Estimated by a model fitted to DFT

- ferroelectric orthorhombic HfO2, complex of F on the O site and an extra, interstitial Co atom: estimated HSE06 binding energy of the -2 complex 0.91 eV